A fitted model's guesses (not first-principles results).

ML-r²SCAN gives Si–B glass (75 at.% Si and 25 at.% B) (remark: a learned potential made the glass) a ΔE_form of 0.26 eV atom⁻¹.

ML-r²SCAN gives Pt2Te3 (space group P-4c2) (remark: without LO-TO splitting) a highest-frequency Γ mode without LO–TO splitting of 175 cm⁻¹.

ML-r²SCAN gives AgPO4·H2O (space group P-1) a mh* of 6.3 m₀.

ML-r²SCAN predicts that the (100) face of NiTa (space group Pmma) has a meta-GGA (r2SCAN) adsorption energy for *O of -2.35 eV.